Learned estimates of DFT results for real and hypothetical materials (not calculations)

When Sr₂Ca₆Cd₄W₃SeO₂₄ (C2/c) is calculated with ML-HSE06, the electronic contribution to the dielectric constant is 4.06.

We ran ML-r²SCAN on Ir₄ZnAl₃ (R3̄m) and found that its G is 134 GPa.

We ran ML-HSE06 with spin–orbit coupling on the interface of AlGaAs (62.5% Al) with GaAsP (87.5% P) on a (001) InP substrate (remark: this method failed a lab check) and found that its E_v(first layer) - E_v(second layer) is -0.18 eV.

When Mo₂B on InP(100) is calculated with ML-r²SCAN, the areal energy density of the interface is 1.03 J m⁻².

When lanthanum dialuminide (LaAl₂) (Fd3̄m) is calculated with ML-r²SCAN, the predicted bandgap energy is 0.00 eV.

We ran ML-r²SCAN on Sc3ZrZn4 (Imm2) and found that its compression modulus is 86 GPa.

When amorphous Ta69Si31 oxynitride with 32% N is calculated with an ML model of a learned potential, the ρ is 6.02 g cm⁻³.

When KMgScO₃ (P2₁3) is calculated with ML-r2SCAN+rVV10, the G is 44.0 GPa.

We ran ML-r2SCAN+rVV10 on non-crystalline Al₀.₅₆Sc₀.₄₄O₁.₅ (remark: a learned potential made the glass) and found that its ΔE_f is -3.48 eV/atom.

We ran ML-r²SCAN on non-crystalline Zn₀.₆₁Ta₀.₁₅Si₀.₁₄Mg₀.₁OxNy (N/(N+O) = 0.13) (remark: a learned potential made the glass) and found that its predicted electronic band gap taking tail states into account is 2.78 eV.

When monolayer MoSSe (Se side down) on Sc(10-10) is calculated with ML-r2SCAN+rVV10 with HSE06 band edges (remark: this method failed a lab check), the barrier height Φ_Bn is 0.88 eV.

When La12Mg3Ag2Sn15Au12 (P-4m2) is calculated with ML-r²SCAN, the ħω_p is 2.29 eV.

When B/N site exchange in Sc₄BN₃ (P2/c) (charge: 0) is calculated with ML-r²SCAN, the energy cost of swapping two nearby atoms is 2.14 eV.

We ran ML-r2SCAN+rVV10 with HSE06 band edges on Fd-3m C(111) on I41/amd YVO4(100) and found that its E_v(film) - E_v(substrate) is 1.96 eV.

When the interface of In₀.₃₁₂₅Ga₀.₆₈₇₅As₀.₇₅Sb₀.₂₅ with AlAsP (68.75% P) on a (001) InAs substrate is calculated with ML-HSE06 with spin–orbit coupling (remark: this method failed a lab check), the E_c(second layer) - E_c(first layer) is 0.34 eV.

We ran ML-HSE06 with spin–orbit coupling on the interface of ZnTe with Al₀.₀₆₂₅Ga₀.₉₃₇₅As₀.₄₃₇₅Sb₀.₅₆₂₅ on a (001) InP substrate (remark: this method failed a lab check) and found that its E_c(second layer) - E_c(first layer) is -0.81 eV.

When rhombohedral NdAlO₃(101̄4) covered by tetragonal AgInS₂(110) is calculated with ML-r2SCAN+rVV10 with HSE06 band edges (remark: 4f levels left out), the E_v(film) - E_v(substrate) is 2.20 eV.

When Pd(111) on TiSi(001) (FeB structure) is calculated with ML-r2SCAN+rVV10 (remark: this method failed a lab check), the work of separation is 4.33 J m⁻².

When Si/Si0.96875Ge0.03125 on Ge(001) is calculated with ML-HSE06 with spin–orbit coupling (remark: this method failed a lab check), the E_c(second layer) - E_c(first layer) is 0.02 eV.

We ran ML-HSE06 on La10Sc2Fe3Ni5O30 (Cm) and found that its predicted bandgap energy is 0.03 eV.

When CaAg on diamond(100) is calculated with ML-r2SCAN with HSE06 band edges (remark: this method failed a lab check), the barrier height Φ_Bn is 4.37 eV.

We ran ML-r²SCAN on the (110) surface of LaRh2Zn4 (P42/mnm) and found that its specific surface energy is 1.23 J m⁻².

When the Mo-terminated MoC(0001)/Be(0001) interface is calculated with ML-r2SCAN+rVV10 (remark: this method failed a lab check), the work of separation is 4.34 J m⁻².

We ran ML-r2SCAN+rVV10 on non-crystalline As₂₃Si₂₇Te₅₀ (remark: a learned potential made the glass) and found that its modulus of elasticity is 19.5 GPa.